KGaH$_{4}$ [Pnma] by ML-r2SCAN => zero-point energy 132 meV per atom
Mg14HfInO16 [Pmmm] by ML-r2SCAN+U => characteristic Debye temperature Θ 731 K
monoclinic Cs₂Ba₂US₆ [C2/m], Tb substitutional on Ba by ML-HSE06 (remark: further charges may be stable; 4f levels left out) => E$_{c}$ − ε(+/0) 0.81 eV
NaCrP$_{2}$S$_{7}$ [C2] by ML-r2SCAN and HSE06 => intensity of the strongest infrared line 969 km/mol
Ga$_{2}$Ni$_{2}$Sn [P4$_{2}$/mnm] by ML-r2SCAN => longitudinal sound velocity 4.92 km/s
WMg3 [I4/mmm] by ML-r2SCAN => spin-orbit-corrected formation energy per atom 0.16 eV atom⁻¹
Hf$_{2}$ZrAg$_{9}$ [P$\bar{4}$m2] by ML-r2SCAN => real part ε$_{1}$ of the complex permittivity for 633 nm light -2.6
non-crystalline Zn$_{39}$Ga$_{36}$Te$_{25}$ by ML-r2SCAN+rVV10 (remark: a learned potential made the glass) => average bond distance 2.607 Å